Estimated by a model fitted to DFT

compound	functional	remark	work of separation [J/m²]
CuAu(101) on Ca-ended CaTiO3(010) (orthorhombic perovskite structure)	ML-estimated r2SCAN+rVV10	this method failed a lab check: a work of adhesion's change between two substrates	0.9
hexagonal Co (10-11)/Mg2PN3 (100)	ML-estimated r2SCAN+rVV10	this method failed a lab check: work of separation	1.2
Sr3Sn2O7 (100)/LaOCl (001)	ML-estimated r2SCAN+rVV10	-	0.6
Sc2Si2O7 (110) covered by CoAl (110)	ML-estimated r2SCAN+rVV10	this method failed a lab check: a work of adhesion's change between two substrates	0.8
NbAs2 (20-1)/TiSi2 (001) (Cmcm)	ML-estimated r2SCAN+rVV10	-	2.5
NaRhO2 (0001)/Si (110)	ML-estimated r2SCAN+rVV10	-	0.9
MoSi2 (101)/Zr2Ni (211)	ML-estimated r2SCAN+rVV10	-	4.1
Ru (0001)/LaCu2 (0001)	ML-estimated r2SCAN+rVV10	-	3.6
Bi2Te3 (0001)/SrSe (100)	ML-estimated r2SCAN+rVV10	-	0.3
Dy (0001)/SiC (110) (F-43m)	ML-estimated r2SCAN+rVV10	this method failed a lab check: work of separation	3.7
Al(111) on V2C(110) (ζ-Fe2N structure)	ML-estimated r2SCAN+rVV10	this method has passed no lab check, and failed one on pairs that react	3.9
I-42d CuAlS2(110) on F-43m YPtSb(110)	ML-estimated r2SCAN+rVV10	-	1.1
Fm-3m Co2MnSn(100) on F-43m SiGe(110)	ML-estimated r2SCAN+rVV10	this method failed a lab check: work of separation	3.5
LaYO3 (100)/RbTmO2 (0001)	ML-estimated r2SCAN+rVV10	-	0.3
Fm-3m Al(110) on Pnma TiSi(110)	ML-estimated r2SCAN+rVV10	-	2.2
Cd (10-11)/WB (001)	ML-estimated r2SCAN+rVV10	-	2.2